Q: What does ML-r²SCAN+rVV10 give for amorphous Ge29Te43Se28 (remark: a learned potential made the glass)?
A: The ρ is 4.94 g cm⁻³.

Q: What does ML-r²SCAN+rVV10, quasi-harmonic to first order give for ordered AlSb$_{0.5}$As$_{0.5}$ (P$\bar{4}$m2)?
A: The r2SCAN-calculated average linear thermal expansivity at T = 300 K is 4.4 ×10⁻⁶ K⁻¹.

Task: estimate the ML-r²SCAN and r²SCAN+rVV10 result for SnZn$_{2}$Se$_{4}$ (Pnma).
Answer: ion-clamped dielectric constant 6.91

Task: estimate the ML-DFT-r2SCAN result for IrLiNaF$_{6}$ (P$\bar{3}$1c).
Answer: ion-clamped dielectric constant 2.45

Q: What does ML-r²SCAN+rVV10 give for TiSb$_{3}$S$_{8}$ (R$\bar{3}$m) (remark: without LO-TO splitting)?
A: The maximum zone-center phonon frequency (no LO-TO splitting) is 345 1/cm.

Task: estimate the ML-DFT-r2SCAN result for Ga$_{2}$In$_{3}$La$_{2}$ (C2/m).
Answer: bulk modulus K 59 GPa

Q: What does ML-r²SCAN with HSE06's shift give for melt-quenched amorphous Y-Ga-O (cation ratio Y:Ga = 72:28) (remark: a learned potential made the glass; this method failed a lab check)?
A: The predicted Tauc bandgap E$_{g}$ is 4.85 eV.

Q: What does an ML model of the study of adsorption in HSE06 (starting from r²SCAN's structures) give for a (012) slab of Au$_{3}$CoGe$_{4}$ (P2$_{1}$/m)?
A: The HSE06-calculated oxygen adsorption energy ΔE_O is 0.74 eV.

Q: What does an ML model of a learned potential give for amorphous As34Si6Sb12Te43Se5?
A: The ρ is 5.20 g cm⁻³.

Task: estimate the ML-r²SCAN+rVV10 result for CuAu(101) on BaSO$_{4}$(100) (remark: this method failed a lab check).
Answer: W$_{sep}$ 0.47 J/m^2

Q: What does ML-HSE06 with spin–orbit coupling give for the In$_{0.4375}$Ga$_{0.5625}$As$_{0.0625}$P$_{0.9375}$/GaAsP (25% P) heterojunction grown on GaAs(110) (remark: this method failed a lab check)?
A: The valence-band edge of In$_{0.4375}$Ga$_{0.5625}$As$_{0.0625}$P$_{0.9375}$ above that of GaAs$_{0.75}$P$_{0.25}$ is -0.34 eV.

Task: estimate the ML-r²SCAN+rVV10 with HSE06 band edges result for cubic Mo(100) on tetragonal TaBO$_{4}$(100) (remark: this method failed a lab check).
Answer: barrier height Φ$_{Bn}$ 1.22 eV

Q: What does ML-r²SCAN+rVV10 give for bilayer Zr2CS2 (remark: this method failed a lab check)?
A: The work of separation W$_{sep}$ is 0.316 J/m^2.

Task: estimate the ML-DFT-r2SCAN result for Co2PdTe (Fm-3m).
Answer: bulk modulus K 122 GPa

Task: estimate the ML-r²SCAN+rVV10 result for the cubic KBr(100)/tetragonal PbTiO$_{3}$(100) interface (remark: this method failed a lab check).
Answer: W$_{sep}$ 0.56 J/m^2

Task: estimate the ML-DFT-r2SCAN result for Bi$_{2}$SrO$_{4}$ (Pnma).
Answer: predicted band gap E$_{g}$ 2.64 eV

Task: estimate the ML-DFT-r2SCAN result for Nb4V2NiB2 (C2/m).
Answer: free-carrier plasma frequency 2.81 eV

Q: What does ML-r²SCAN+rVV10 give for melt-quenched amorphous ZrHfON (27.7 at.% Zr, 10.8 at.% Hf, 30.8 at.% O and 30.8 at.% N) (remark: a learned potential made the glass)?
A: The formation energy per atom (E$_{form}$) is -2.65 eV/atom.

Task: estimate the ML-DFT-r2SCAN result for TiRhGdO$_{5}$ (Pbam) (remark: without LO-TO splitting).
Answer: maximum zone-center phonon frequency (no LO-TO splitting) 772 1/cm

Q: What does ML-r²SCAN+rVV10 give for MgHg$_{2}$Te$_{3}$ (Imm2) (temperature: 300)?
A: The lattice contribution to the thermal conductivity at 300 K (directional average, single isotope per element, r2SCAN + BTE) is 0.65 W/(m·K).

Task: estimate the ML-r²SCAN+rVV10 result for AlNaCs$_{2}$Cl$_{6}$ (Fm$\bar{3}$m).
Answer: shear modulus μ 15.8 GPa

Q: What does ML-DFT-r2SCAN give for amorphous As15In11S48Se26 (remark: a learned potential made the glass)?
A: The static relative permittivity is 11.0.

Task: estimate the ML-DFT-r2SCAN result for Sr$_{2}$BaO$_{3}$ (P$\bar{3}$m1).
Answer: direction-averaged coefficient of linear thermal expansion (CLTE) at 300 K 13.5 ×10⁻⁶ K⁻¹

Q: What does ML-DFT-r2SCAN give for a neutral B-site vacancy (V$_{B}$) in AlCr$_{2}$B$_{6}$ (P6/mmm) (B-rich)?
A: The formation energy E$_{f}$ is 0.82 eV.